Machine-learning estimates, not calculations

Calculations on an orthorhombic Cu$_{3}$Sn (100)/β-Ta$_{2}$N (11$\bar{2}$$\bar{1}$) junction with surrogate r2SCAN+rVV10 yield a work of separation of 2.83 J/m².

With surrogate r2SCAN+rVV10, we obtain for a hexagonal Zn (0001)/rhombohedral RbYS$_{2}$ (10$\bar{1}$1) junction (remark: this method failed a lab check: work of separation) a work of separation of 0.36 J/m².

With surrogate r2SCAN+rVV10, we obtain for a rhombohedral LiPb (01$\bar{1}$2)/monoclinic CuAl (001) junction a work of separation of 1.72 J/m².

With surrogate r2SCAN+rVV10, we obtain for an AlB2-type ThNi$_{2}$ (10$\bar{1}$0)/zircon-type CaCrO$_{4}$ (100) junction (remark: this method failed a lab check: work of separation) a work of separation of 2.66 J/m².